Machine-learning estimates, not calculations

When TiN (001)/SnO2-ended cubic perovskite-type BaSnO3 (001) is calculated with ML-r2SCAN+rVV10 (remark: this method failed a lab check: a work of adhesion's change between two substrates), the work of separation W_sep is 2.12 J/m².

We ran ML-r2SCAN+rVV10 on hexagonal WC (10-10) on orthorhombic DyCl3 (001) (remark: this method failed a lab check: work of separation) and found that its work of separation W_sep is 0.22 J/m².

When cubic PdAs2 (100) on cubic Ag3PO4 (100) is calculated with ML-r2SCAN+rVV10 (remark: this method failed a lab check: work of separation), the work of separation W_sep is 1.35 J/m².

When tetragonal SrHCl (001) on rhombohedral NaRhO2 (10-14) is calculated with ML-r2SCAN+rVV10, the work of separation W_sep is 0.32 J/m².